Approximate values: calculated results with some random noise added.

The approximate hybrid DFT (HSE06) result for the pairing energy (> 0 is attractive) for C_O′′ + Ti_Hf× ⇌ (C_O-Ti_Hf)′′ of the complex formed by titanium on the hafnium site and carbon on the oxygen site in ZrHfO₄ (Pc, alloy with ordered site occupancy) is 0.86 eV.
Question: For the BaHf₀.₂₅Ge₀.₇₅O₃/YGa₀.₂₅Lu₀.₇₅O₃ heterojunction, coherently strained to (001)-oriented BaHf₀.₂₅Ge₀.₇₅O₃ (remark: this method failed a lab check: barrier for electrons), what is the conduction band offset (YGa₀.₂₅Lu₀.₇₅O₃ relative to BaHf₀.₂₅Ge₀.₇₅O₃) in approximate dielectric-dependent hybrid + SOC? Answer: 2.60 eV.
For the pairing energy (> 0 is attractive) for As_Ga• + Ga_As′ ⇌ (As_Ga-Ga_As)× of the complex formed by a gallium antisite on the arsenic site and an arsenic antisite on the gallium site in GaAs, approximate hybrid DFT (HSE06) yields about 2.07 eV.
System: the InAlAs (93.75% In)/GaSb heterojunction, coherently strained to (001)-oriented InAs; functional: approximate HSE06 + SOC; valence band offset (In₀.₉₃₇₅Al₀.₀₆₂₅As relative to GaSb): -0.74 eV.
Approximate DFT (r2SCAN) puts the lowest energy found at a separation of 3.64 Å relative to the nearest-neighbor pair (charge state -2) for the complex formed by carbon on the nitrogen site and beryllium on the aluminum site in AlN at about -0.27 eV.
The predicted W_sep for tetragonal Ga₂AsP (001) [zincblende (100)] deposited on TiO₂ (112) [I4₁/amd], using approximate r2SCAN+rVV10, is 0.86 J/m^2.
In the case of the complex formed by zirconium on the aluminum site and germanium on the aluminum site in AlN, the pairing energy (> 0 is attractive) for neutral pair from neutral constituents from approximate hybrid DFT (HSE06) is 0.94 eV.
The conduction band offset (In₀.₂₅Ga₀.₇₅As relative to AlAs₀.₅P₀.₁₂₅Sb₀.₃₇₅) obtained with approximate HSE06 + SOC for the AlAs₀.₅P₀.₁₂₅Sb₀.₃₇₅/InGaAs (25% In) heterojunction, coherently strained to (001)-oriented In₀.₂₅Ga₀.₇₅As is about -0.2 eV.
When the complex formed by silicon on the boron site and a nitrogen antisite on the boron site in hexagonal BN (remark: the host may rearrange around N_B–Si_B(0); the host may rearrange around N_B–Si_B(-1)) is treated with approximate DFT (r2SCAN), the (0/-) charge transition level above the VBM is about 3.09 eV.
The value we adopt for the approximate r2SCAN+rVV10 W_sep of antifluorite Na₂Te (111) deposited on rhombohedral Ga₂O₃ (0001) is 2.0 J/m^2.
The value we adopt for the approximate DFT (r2SCAN) ΔG_seg (bulk → GB) of fluorine in ruthenium at 650 K is -1.8 eV.
Based on approximate HSE06 (Ansatz, unrelaxed, k points: 2), the change in electron Schottky barrier height for substitutional S on Si site 3 (6 Ti and 2 Si neighbors) in layer 1 of the a-Ti₀.₅₀Si₀.₅₀/Si interface (sample 11) is estimated at 0.1 eV.
For the migration energy barrier Em parallel to the (0 0 1) plane of bromine diffusing interstitially in bulk 2H-MoS₂ (P6₃/mmc, 1- charge state) (remark: r2SCAN's barrier changed by -0.31 eV from the smaller supercell to the larger, so it may not be converged in the cell's size), approximate hybrid DFT (HSE06) yields about 1.50 eV.
